Compound	Space group	System	Functional	Remark	Result
Sc9In3Sn12Pd8Au4	C2/m	-	ML-r2SCAN	-	formation energy with spin-orbit coupling -0.7 eV/atom
Y2InS4Cl(10-1) surface	C2/m	-	ML-r²SCAN+rVV10	-	tensile surface stress averaged over directions 0.9 N/m
Ca(001) on TaN(11−20) (ε-TaN structure)	-	-	ML-r²SCAN+rVV10	this method failed a lab check	contact angle 0 degrees
Ca3TiZr2As6	C2/m	-	ML-r2SCAN	-	colour CIELAB (L*) 67
ScNi4Si	Cmmm	-	ML-r2SCAN	probably metallic, and in good metals electrons carry most of the heat	minimum lattice thermal conductivity 1.4 W/(m K)
Li3PtRh3O8	C2/m	-	ML-r²SCAN with spin–orbit coupling	-	valence spin splitting coefficient α 0.000 eV Å
YAgTeS	P2_1	-	ML-r²SCAN+rVV10 shifted to the HSE06 gap	-	efficiency of an ideal solar cell 0.5 μm thick by direct absorption 18 %
MgHg2S3	Imm2	aluminum-for-magnesium substitution (AlMg)	ML-HSE06	further charges may be stable	transition level below conduction band (+1/0) 0.0 eV
Zn3BeSe4	P-43m	Sr on Zn's site	ML-r²SCAN, against HSE06's band edges	-	defect's deepest level, from the nearer band edge 0.44 eV
Cs2TaI2Cl4	I4/mmm	-	ML-r²SCAN+rVV10 shifted to the HSE06 gap	-	onset of direct absorption at 1 per μm 1.5 eV
C6H12Cl4N2O2Bi	P-1	-	ML-r2SCAN	-	r2SCAN gap without the coupling 4.0 eV
CaBi2Ta2O9	Cmc21	W on Ta's site	ML-HSE06	further charges may be stable	transition level below conduction band (0/-1) 0.3 eV
NiAl(110)/NiGe(210) interface	-	-	ML-r²SCAN+rVV10	-	spacing 1.7 Å
Hf4Cr2Si7Pd15	P3m1	-	ML-r2SCAN	-	states at the Fermi level 0.34 per eV per atom
Sr2Au3RuGe4	P2/m	-	ML-r2SCAN	-	interband ε2 (3 eV) 9
Sr10Y12Ag3Pd9	P-3m1	-	ML-r2SCAN	-	width of hyperbolic range 0.00 eV